Within ML-r2SCAN, an OsRu/a-Al2O3 gate stack (remark: a learned potential made the glass; this method failed a lab check) is found to have an effective workfunction Φ_eff of 4.56 eV.
Within ML-r2SCAN, one silicon and one scandium atom with their lattice sites swapped in Sc9Si3Mo3N7 in C2/m, #12 (charge: 0) is found to have an E_f (close antisite pair) of 3.86 eV.
monoclinic ZrTe3(001)/cubic KMnF3(110) was studied in ML-r²SCAN+rVV10 (remark: this method failed a lab check), where its ideal work of separation equals 0.29 J/m².
Within ML-r²SCAN+rVV10, the (1 1 1) face of LaY2MgBiSe2S in C2/m, #12 is found to have a surface energy γ of 0.74 J/m².
Within ML-r2SCAN, SrSc5Zn6 in Immm, #71 is found to have a plasma energy ħω_p of 3.36 eV.
MgFeCu3Hg2O12 in P-31m, #162 was studied in ML-r²SCAN+U (remark: without LO-TO splitting), where its ω_max(Γ) equals 692 cm⁻¹.
Within ML-HSE06, the (01-12) surface of Mg2GaVO6 in R3 (from the bulk band edges) is found to have an ionization energy of 7.66 eV.
Within ML-r2SCAN, Ta2Cd2BiPO11 in Cmc21, #36 (remark: without LO-TO splitting) is found to have an ω_max(Γ) of 1061 cm⁻¹.
amorphous Te-As-Sb (35 at.% As and 7 at.% Sb, balance Te) was studied in ML-HSE06 (remark: a learned potential made the glass), where its predicted bandgap without tail states equals 1.28 eV.
CdGa2S4 in C2/m was studied in ML-r2SCAN, where its bulk modulus K equals 32.4 GPa.
Within ML-r2SCAN, Ca and In on each other's sites in CaIn2O4 in Pna21 (charge: 0) is found to have an E_f (close antisite pair) of 0.78 eV.
Within ML-r²SCAN+rVV10, MgZn2Te2Se in Cmc21 is found to have a conduction-band effective mass of 0.162 mₑ.